Surrogate-model predictions

Q: What does surrogate HSE06 give for a nearest-neighbor Mg(Si)–O(i) pair in α-quartz silicon(IV) oxide (P3221)?
A: The binding energy (positive if they attract) (between neutral defects) is 2.5 eV.

Task: estimate the ML-predicted HSE06 result for a nearest-neighbor Ag(Hf)–Re(Hf) pair in ferroelectric orthorhombic hafnium(IV) oxide.
Answer: binding energy (positive if they attract) (Ag_Hf(0) + Re_Hf(+3) → Ag_Hf–Re_Hf(+3)) 0.32 eV

Q: What does surrogate HSE06 give for a nearest-neighbor Be(Al)–Si(Al) pair in alpha-aluminum(III) oxide (R-3c)?
A: The binding energy (positive if they attract) (Be_Al(-1) + Si_Al(+1) → Be_Al–Si_Al(0)) is 0.64 eV.

Task: estimate the ML-HSE06 result for O on P's site next to Sn on Ga's site in zinc-blende GaP (F-43m).
Answer: binding energy (positive if they attract) (between neutral defects) 2.1 eV

Q: What does surrogate HSE06 give for a nearest-neighbor Ge(Ca)–Mn(i) pair in CaF2 (calcium difluoride) (Fm-3m)?
A: The binding energy (positive if they attract) (between neutral defects) is 1.6 eV.

Task: estimate the ML-estimated HSE06 result for a nearest-neighbor Pd(Si)–F(i) pair in diamond cubic elemental silicon (Fd-3m).
Answer: binding energy (positive if they attract) (between neutral defects) 1.34 eV

Q: What does ML-predicted HSE06 give for the complex formed by substitutional Cu on the B site and substitutional Li on the B site in hexagonal BN?
A: The binding energy (positive if they attract) (Fermi level at the conduction band's bottom) is -2.14 eV.

Q: What does ML-predicted HSE06 give for a nearest-neighbor Sc(Zn)–Y(Zn) pair in B4 zinc monoxide?
A: The binding energy (positive if they attract) (Sc_Zn(+1) + Y_Zn(+1) → Sc_Zn–Y_Zn(+2)) is -0.4 eV.